Estimates from a network trained on simulations for materials that may not exist (not first-principles results).

1. VZn2Al8 in C2/m: ML-DFT (r2SCAN) Θ_D 446 K
2. Pd9Cu2Au in P4/mmm, #123: ML-DFT (r2SCAN) Θ_D 281 K
3. Y2AgGa3 in Cm, #8: ML-DFT (r2SCAN) Θ_D 331 K
4. B8H7N3O4 in I4mm, #107: ML-r2SCAN+rVV10 Θ_D 646 K
5. Nd3BMo2Pd6 in P6222: ML-DFT (r2SCAN) Θ_D 272 K
6. Nb2VZn in P4/mmm: ML-DFT (r2SCAN) Θ_D 322 K
7. MgZr2Rh4Zn in R-3m, #166: ML-DFT (r2SCAN) Θ_D 373 K
8. LuY4 in I4/m, #87: ML-DFT (r2SCAN) Θ_D 216 K
9. C11H16N6O6 in P-1, #2: ML-r2SCAN+rVV10 Θ_D 332 K
10. ZrSc2Zn8Si2 in P42/mcm, #132: ML-DFT (r2SCAN) Θ_D 410 K
11. Ba2InZn in R3m, #160: ML-r2SCAN+rVV10 Θ_D 126 K
12. Y3In2Al4 in C2/m: ML-DFT (r2SCAN) Θ_D 379 K
13. Sc2Co2Ir2ZnAl in P-4m2, #115: ML-DFT (r2SCAN) Θ_D 359 K
14. TaPd5Al in P4/mmm, #123: ML-DFT (r2SCAN) Θ_D 348 K
15. YVO4 in P4/mmm, #123: ML-DFT (r2SCAN) Θ_D 514 K
16. ZrFeNbO4F2 in Pm: ML-r2SCAN+U Θ_D 477 K
17. Ca3Pd2 in R-3, #148: ML-DFT (r2SCAN) Θ_D 238 K
18. HfIr4Au in F-43m, #216: ML-DFT (r2SCAN) Θ_D 323 K
19. GaCr3TiSe8 in R3m, #160: ML-DFT (r2SCAN) Θ_D 296 K
20. PdPt4Rh5 in P4/mmm, #123: ML-DFT (r2SCAN) Θ_D 354 K
21. Y2Ta3Ge4 in Pnma, #62: ML-DFT (r2SCAN) Θ_D 381 K
22. Ba2OS in R-3m: ML-r2SCAN+rVV10 Θ_D 258 K
23. Sc2YAg3 in Cmmm, #65: ML-DFT (r2SCAN) Θ_D 260 K
24. BaPt2SnSb in P21/m, #11: ML-r2SCAN+rVV10 Θ_D 185 K
25. Ca3GeO5 in R3m, #160: ML-DFT (r2SCAN) Θ_D 502 K
26. RhNiB2 in Amm2, #38: ML-DFT (r2SCAN) Θ_D 548 K
27. CdCo2SbF8 in P-1, #2: ML-r2SCAN+U Θ_D 299 K
28. Sr4PdNi2Ag in R-3m, #166: ML-DFT (r2SCAN) Θ_D 195 K
29. CdSiN2 in Pna21, #33: ML-DFT (r2SCAN) Θ_D 590 K
30. Bi5O9 in P21/c, #14: ML-r2SCAN+U Θ_D 268 K
31. Y4InN3 in P63/mmc, #194: ML-DFT (r2SCAN) Θ_D 464 K
32. C15H10ClN3O5 in P-1, #2: ML-r2SCAN+rVV10 Θ_D 288 K